Estimated by a model fitted to DFT

P-6m2 TaN(10-10) on P63/mmc Zr3Al3C5(0001) | ML-predicted r2SCAN+rVV10 | work of separation per unit area 3.1 J/m2